Estimates, from a fitted model

For each compound: ML-estimated linear thermal expansion coefficient [10⁻⁶/K]; ML-estimated highest phonon frequency [cm^-1]; ML-estimated bulk modulus [GPa]; ML-estimated volume per atom [Å³ per atom]; ML-estimated enthalpy of formation [eV/atom]
Tl0.48Sn0.52 is 25 90.0 37.0 28 -0.01
B3Ba4O10Yb is 10 1264 81 14.8 -3.2
Cs3Li(WO4)2 is 28 939 24.2 21 -2.4
BeS0.95O0.05 is 7.2 629 107 14.1 -1.3
Eu0.4Sm1.6Te3 (R-3m, No. 166) is 13 157 47.4 33 -1.6
Al4C4Ge is 7.4 858 167 11.7 -0.15
WS (tungsten monosulfide) is 9 390 120 16.3 -0.56
F13NaSb3Tl3 is 27 519 20.2 18.0 -2.3
Co0.83Zn0.17O is 13 529 174 9.9 -1.4
CaCu3Ti3.52Fe0.48O12 is 9 763 212 10.1 -2.5
Hf4Lu2O11 (C2/c, No. 15) is 7.1 800 174 12.2 -3.9
Mg8Co4Ge is 16 340 70 17.1 -0.15
Hg3O11RbV3 is 12 951 72 14.9 -1.8
O6S2Te is 20 1103 23.6 15.3 -1.2
Ca3Te2S9 is 15 398 36.1 24 -1.0
Ba2Cu2Ge2O7 is 9 815 68 16.6 -2.1